glassy P-Y-O-N (cation ratio P:Y = 77:23, N/(N+O) = 0.05); ML-r2SCAN+rVV10 (remark: a learned potential made the glass); modulus of elasticity in tension: 62 GPa
glassy Ge–Se–S (58 at.% Ge, 18 at.% Se and 24 at.% S); ML-r2SCAN+rVV10 (remark: a learned potential made the glass); modulus of elasticity in tension: 43 GPa
amorphous Ta93S7 oxide; ML-r2SCAN+rVV10 (remark: a learned potential made the glass); modulus of elasticity in tension: 87 GPa
glassy Sb–B–Te (72 at.% Sb, 8 at.% B and 20 at.% Te); ML-r2SCAN+rVV10 (remark: a learned potential made the glass); modulus of elasticity in tension: 29 GPa
glassy Si-B-Zr-O-N (cation ratio Si:B:Zr = 56:39:5, N/(N+O) = 0.06); ML-r2SCAN+rVV10 (remark: a learned potential made the glass); modulus of elasticity in tension: 53 GPa
glassy AlSiLuSrOx (Al:Si:Lu:Sr = 34:32:27:7); ML-r2SCAN+rVV10 (remark: a learned potential made the glass); modulus of elasticity in tension: 96 GPa
non-crystalline Ni–W–B (60 at.% Ni, 22 at.% W and 18 at.% B); ML-r²SCAN (remark: a learned potential made the glass; the modulus is about 15% above a fully relaxed glass's); modulus of elasticity in tension: 173 GPa
amorphous Si72B23Ti5 oxide; ML-r2SCAN+rVV10 (remark: a learned potential made the glass); modulus of elasticity in tension: 52 GPa
non-crystalline Ta–Ti–B (51 at.% Ta, 26 at.% Ti and 23 at.% B); ML-r²SCAN (remark: a learned potential made the glass; the modulus is about 15% above a fully relaxed glass's); modulus of elasticity in tension: 166 GPa
glassy InGaSnWOx (In:Ga:Sn:W = 47:31:14:8); ML-r2SCAN+rVV10 (remark: a learned potential made the glass); modulus of elasticity in tension: 107 GPa
amorphous Fe62B24Mo7Ge7; ML-r²SCAN (remark: a learned potential made the glass; the modulus is about 15% above a fully relaxed glass's); modulus of elasticity in tension: 175 GPa
amorphous Fe58Si42 oxide; ML-r2SCAN+rVV10 (remark: a learned potential made the glass); modulus of elasticity in tension: 71 GPa
glassy ZrSiAlOx (Zr:Si:Al = 48:28:24); ML-r2SCAN+rVV10 (remark: a learned potential made the glass); modulus of elasticity in tension: 113 GPa
amorphous Hf66Si23Sr11 oxynitride with 32% N; ML-r2SCAN+rVV10 (remark: a learned potential made the glass); modulus of elasticity in tension: 129 GPa
glassy ScTiTaOx (Sc:Ti:Ta = 42:39:19); ML-r2SCAN+rVV10 (remark: a learned potential made the glass); modulus of elasticity in tension: 123 GPa
glassy Si-Al-O-N (cation ratio Si:Al = 91:9, N/(N+O) = 0.3); ML-r2SCAN+rVV10 (remark: a learned potential made the glass); modulus of elasticity in tension: 122 GPa
glassy Si-Y-O-N (cation ratio Si:Y = 74:26, N/(N+O) = 0.39); ML-r2SCAN+rVV10 (remark: a learned potential made the glass); modulus of elasticity in tension: 127 GPa
non-crystalline Sn–Co–Fe (49 at.% Sn, 28 at.% Co and 23 at.% Fe); ML-r²SCAN (remark: a learned potential made the glass; the modulus is about 15% above a fully relaxed glass's); modulus of elasticity in tension: 74 GPa
glassy SiN (atomic ratio Si:N = 79:21, mass density 2.512 g cm⁻³); ML-r2SCAN+rVV10 (remark: a learned potential made the glass); modulus of elasticity in tension: 141 GPa
glassy Zr–Ge–Te–Se (14 at.% Zr, 20 at.% Ge, 59 at.% Te and 7 at.% Se); ML-r2SCAN+rVV10 (remark: a learned potential made the glass); modulus of elasticity in tension: 24 GPa
glassy scandium bismuth oxide (Sc₀.₅₄Bi₀.₄₆O₁.₅); ML-r2SCAN+rVV10 (remark: a learned potential made the glass); modulus of elasticity in tension: 78 GPa
amorphous C55Si45 at 2.598 g/cm³; ML-r2SCAN+rVV10 (remark: a learned potential made the glass); modulus of elasticity in tension: 254 GPa
amorphous Hf35La35Nb30 oxide; ML-r2SCAN+rVV10 (remark: a learned potential made the glass); modulus of elasticity in tension: 97 GPa
amorphous Si64S36 oxide; ML-r2SCAN+rVV10 (remark: a learned potential made the glass); modulus of elasticity in tension: 54 GPa
amorphous Sc58Cu42 oxide; ML-r2SCAN+rVV10 (remark: a learned potential made the glass); modulus of elasticity in tension: 114 GPa
amorphous Mo53Ca47 oxide; ML-r2SCAN+rVV10 (remark: a learned potential made the glass); modulus of elasticity in tension: 52 GPa
glassy ZnInWOx (Zn:In:W = 45:41:14); ML-r2SCAN+rVV10 (remark: a learned potential made the glass); modulus of elasticity in tension: 91 GPa
amorphous Fe51Hf25Nb14Co10; ML-r²SCAN (remark: a learned potential made the glass; the modulus is about 15% above a fully relaxed glass's); modulus of elasticity in tension: 117 GPa
glassy hafnium silicon titanium oxide (Hf₀.₇₇Si₀.₁₆Ti₀.₀₇O₂); ML-r2SCAN+rVV10 (remark: a learned potential made the glass); modulus of elasticity in tension: 131 GPa
glassy yttrium hafnium oxide (Hf/(Y+Hf) = 0.18); ML-r2SCAN+rVV10 (remark: a learned potential made the glass); modulus of elasticity in tension: 118 GPa
non-crystalline Mo–Co–Si–B (52 at.% Mo, 24 at.% Co, 7 at.% Si and 17 at.% B); ML-r²SCAN (remark: a learned potential made the glass; the modulus is about 15% above a fully relaxed glass's); modulus of elasticity in tension: 205 GPa
glassy Si-Mg-O-N (cation ratio Si:Mg = 93:7, N/(N+O) = 0.22); ML-r2SCAN+rVV10 (remark: a learned potential made the glass); modulus of elasticity in tension: 103 GPa